Machine-learning estimates for materials that may not exist (not calculations).

We ran ML-r2SCAN+rVV10 on Nb2O5–Y2O3–CaO glass (50 mol% Nb2O5, 38.7 mol% Y2O3, 11.3 mol% CaO) (remark: a learned potential made the glass) and found that its elastic modulus is 93 GPa. When Ge44As18Te38 glass (at.%) is calculated with ML-r2SCAN+rVV10 (remark: a learned potential made the glass), the elastic modulus is 32 GPa. When Sn54Ni46 glass (at.%) is calculated with ML-r²SCAN (remark: a learned potential made the glass; the modulus is about 15% above a fully relaxed glass's), the elastic modulus is 70 GPa. We ran ML-r2SCAN+rVV10 on Al0.66Si0.34O0.85N0.55 glass (remark: a learned potential made the glass) and found that its elastic modulus is 178 GPa. When Si0.66Al0.34O1.29N0.36 glass is calculated with ML-r2SCAN+rVV10 (remark: a learned potential made the glass), the elastic modulus is 122 GPa. When Ti61Ta11P28 glass (at.%) is calculated with ML-r²SCAN (remark: a learned potential made the glass; the modulus is about 15% above a fully relaxed glass's), the elastic modulus is 158 GPa. We ran ML-r2SCAN+rVV10 on amorphous Pb63Bi22Ba7Te8 oxide (remark: a learned potential made the glass) and found that its elastic modulus is 30 GPa. When MgO–SnO2–Ga2O3 glass (55.4 mol% MgO, 42.1 mol% SnO2, 2.6 mol% Ga2O3) is calculated with ML-r2SCAN+rVV10 (remark: a learned potential made the glass), the elastic modulus is 132 GPa. When N17Te57S26 glass (at.%) is calculated with ML-r2SCAN+rVV10 (remark: a learned potential made the glass), the elastic modulus is 20 GPa. When Al2O3-La2O3 glass (molar ratio 92:8) is calculated with ML-r2SCAN+rVV10 (remark: a learned potential made the glass), the elastic modulus is 144 GPa. When Ge14Sb27Se59 glass (at.%) is calculated with ML-r2SCAN+rVV10 (remark: a learned potential made the glass), the elastic modulus is 19 GPa. We ran ML-r2SCAN+rVV10 on Si0.85Al0.09Sr0.06O0.83N0.71 glass (remark: a learned potential made the glass) and found that its elastic modulus is 143 GPa.